Estimates for ideal, clean interfaces

ML-estimated r²SCAN+rVV10 predicts that cubic C (111) covered by trigonal Co2AlSi2 (01-11) (remark: this method failed a lab check: work of separation) has a W_sep of 4.5 J/m2.
ML-estimated r²SCAN+rVV10 gives tetragonal TiAlN2 (110) [rock salt (100)] covered by L12 PaIr3 (110) a W_sep of 3.02 J/m2.
ML-estimated r²SCAN+rVV10 gives the Be (0001)–YTaO4 (−111) (M′-fergusonite structure) interface (remark: this method failed a lab check: a work of adhesion's change between two substrates) a W_sep of 0.94 J/m2.
ML-estimated r²SCAN+rVV10 predicts that hexagonal CdS (10-10) covered by cubic YZn (100) (remark: this method failed a lab check: work of separation) has a W_sep of 2.04 J/m2.
ML-estimated r²SCAN+rVV10 predicts that tetragonal Ti5Te4 (110) covered by NaCl-type InTe (110) has a W_sep of 0.59 J/m2.
ML-estimated r²SCAN+rVV10 gives P63/mmc Ti2GaC(10-10) on F-43m ZnTe(110) (remark: this method failed a lab check: work of separation) a W_sep of 0.84 J/m2.
ML-estimated r²SCAN+rVV10 gives B2 YbIn (100) covered by orthorhombic NiGe (001) a W_sep of 2.32 J/m2.
ML-estimated r²SCAN+rVV10 predicts that cubic PtSn2 (110) covered by hexagonal MoP (10-10) has a W_sep of 1.36 J/m2.
ML-estimated r²SCAN+rVV10 predicts that Fm-3m Au(100) on C2/m Sr2Ru3O10(10-1) has a W_sep of 1.06 J/m2.
ML-estimated r²SCAN+rVV10 predicts that matlockite-type PbBrF (001) covered by tetragonal TiGa3 (112) (remark: this method failed a lab check: work of separation) has a W_sep of 0.34 J/m2.
ML-estimated r²SCAN+rVV10 gives the Ir (001)–PdSi (111) (MnP structure) interface (remark: this method has passed no lab check, and failed one on pairs that react) a W_sep of 4.66 J/m2.
ML-estimated r²SCAN+rVV10 gives P-6m2 WC(10-11) on Pmmn Cu3Sn(001) a W_sep of 2.88 J/m2.